Machine-learning estimates, not calculations

{"formula": "corundum (Al2O3)", "case": "Y replacing an Al atom paired with Zr at an Al site", "xc": "surrogate HSE06", "remark": "shallow levels aren't counted", "location of ε(0/-1) above the valence band edge [eV]": 6.99}
{"formula": "HfZrO4", "sg": "Pc", "case": "F on O's site next to Ta on Zr's site, an ordered alloy", "xc": "estimated HSE06", "remark": "shallow levels aren't counted", "+2/+1 charge-state transition energy above the VBM [eV]": 4.49}
{"formula": "rutile GeO2", "sg": "P42/mnm", "case": "Li on Ge's site next to a vacancy of Ge", "xc": "ML-predicted HSE06", "remark": "shallow levels aren't counted", "transition level above valence band (+1/0) [eV]": 0.7}
{"formula": "monoclinic HfO2", "case": "nearest-neighbour configuration of one Na atom in an interstitial position and a single Ca atom replacing Hf", "xc": "ML-estimated HSE06", "remark": "shallow levels aren't counted", "(+1/-1) level measured from the valence band maximum [eV]": 0.96}